Estimates from a network trained on simulations for possibly hypothetical materials (not first-principles results).

With ML-r2SCAN+rVV10, we obtain for glassy silicon yttrium aluminum oxynitride (Si0.68Y0.2Al0.12O1.293N0.365) (remark: a learned potential made the glass) a density of 3.22 g/cm3.

With ML-r2SCAN+rVV10, we obtain for amorphous Si48B28Mg24 oxynitride with 45% N (remark: a learned potential made the glass) a density of 2.61 g/cm3.

Calculations on glassy Si0.64B0.28P0.08O1.9 with ML-r2SCAN+rVV10 (remark: a learned potential made the glass) yield a density of 2.13 g/cm3.

Calculations on glassy SiTiZrOx (Si:Ti:Zr = 88:7:5) with ML-r2SCAN+rVV10 (remark: a learned potential made the glass) yield a density of 2.39 g/cm3.

Calculations on amorphous Zn36N26Ta21Ga17 oxide with ML-r2SCAN+rVV10 (remark: a learned potential made the glass) yield a density of 5.75 g/cm3.

With ML-r2SCAN+rVV10, we obtain for amorphous Sb26H74 (remark: a learned potential made the glass) a density of 4.63 g/cm3.

With ML-r2SCAN+rVV10, we obtain for glassy Hf0.48Al0.29La0.23O1.74 (remark: a learned potential made the glass) a density of 7.14 g/cm3.

Calculations on amorphous Nb82Ni12Ti6 oxide with ML-r2SCAN+rVV10 (remark: a learned potential made the glass) yield a density of 4.29 g/cm3.

With ML-r2SCAN+rVV10, we obtain for glassy Lu0.66Si0.34O1.67 (remark: a learned potential made the glass) a density of 7.03 g/cm3.

Calculations on glassy strontium bismuth oxynitride (Sr0.65Bi0.35O0.756N0.28) with ML-r2SCAN+rVV10 (remark: a learned potential made the glass) yield a density of 5.67 g/cm3.

Calculations on glassy Si0.55Hf0.45Ox with ML-r2SCAN+rVV10 (remark: a learned potential made the glass) yield a density of 5.16 g/cm3.

With ML-r²SCAN, we obtain for melt-quenched amorphous Fe0.46B0.3Nb0.24 (remark: a learned potential made the glass) a density of 7.48 g/cm3.

With ML-r2SCAN+rVV10, we obtain for glassy silicon aluminum oxynitride (Si0.89Al0.11O1.14N0.537) (remark: a learned potential made the glass) a density of 2.62 g/cm3.

With ML-r2SCAN+rVV10, we obtain for glassy Sn0.51In0.38Ti0.11O1.81 (remark: a learned potential made the glass) a density of 6.46 g/cm3.

Calculations on glassy Se0.6Ge0.21As0.19 with ML-r2SCAN+rVV10 (remark: a learned potential made the glass) yield a density of 4.25 g/cm3.

Calculations on glassy Se0.56Ge0.23S0.21 with ML-r2SCAN+rVV10 (remark: a learned potential made the glass) yield a density of 3.71 g/cm3.

Calculations on glassy Se0.48In0.38Y0.14 with ML-r2SCAN+rVV10 (remark: a learned potential made the glass) yield a density of 5.62 g/cm3.

Calculations on amorphous Ga33Ge15Se52 with ML-r2SCAN+rVV10 (remark: a learned potential made the glass) yield a density of 4.85 g/cm3.

Calculations on glassy Se0.48As0.25S0.14Ga0.13 with ML-r2SCAN+rVV10 (remark: a learned potential made the glass) yield a density of 4.25 g/cm3.

With ML-r2SCAN+rVV10, we obtain for glassy Al0.46Si0.29Hf0.25O1.77 (remark: a learned potential made the glass) a density of 4.64 g/cm3.

With ML-r2SCAN+rVV10, we obtain for glassy hafnium zirconium oxide (Hf0.85Zr0.15O2) (remark: a learned potential made the glass) a density of 8.93 g/cm3.

With ML-r2SCAN+rVV10, we obtain for glassy Nb0.57Hf0.37Ta0.06O2.31 (remark: a learned potential made the glass) a density of 6.08 g/cm3.

With ML-r2SCAN+rVV10, we obtain for amorphous Al91N9 oxynitride with 45% N (remark: a learned potential made the glass) a density of 3.21 g/cm3.

With ML-r²SCAN, we obtain for amorphous Fe64Al23C13 (remark: a learned potential made the glass) a density of 6.23 g/cm3.

With ML-r2SCAN+rVV10, we obtain for glassy hafnium aluminum lanthanum oxynitride (Hf0.43Al0.34La0.23O0.703N0.675) (remark: a learned potential made the glass) a density of 7.04 g/cm3.

With ML-r2SCAN+rVV10, we obtain for glassy Ge0.37Al0.28Te0.24Se0.11 (remark: a learned potential made the glass) a density of 4.70 g/cm3.

With ML-r2SCAN+rVV10, we obtain for amorphous Si77Ti11P8Zr4 oxide (remark: a learned potential made the glass) a density of 2.41 g/cm3.

With ML-r2SCAN+rVV10, we obtain for amorphous Hf65Zr25Al10 oxynitride with 50% N (remark: a learned potential made the glass) a density of 8.41 g/cm3.

Calculations on amorphous Ge54Sb18Te28 with ML-r2SCAN+rVV10 (remark: a learned potential made the glass) yield a density of 5.57 g/cm3.

With ML-r2SCAN+rVV10, we obtain for glassy zirconium aluminum oxynitride (Zr0.74Al0.26O0.626N0.829) (remark: a learned potential made the glass) a density of 5.08 g/cm3.

Calculations on glassy Se0.44Sb0.3P0.26 with ML-r2SCAN+rVV10 (remark: a learned potential made the glass) yield a density of 4.69 g/cm3.

Calculations on glassy silicon aluminum oxynitride (Si0.77Al0.23O0.884N0.667) with ML-r2SCAN+rVV10 (remark: a learned potential made the glass) yield a density of 2.80 g/cm3.